{"compound": "tetragonal GdBi2O4Br", "space_group": "No. 123", "method": "ML-r2SCAN meta-GGA", "electron polaron mass [m_e]": 0.342}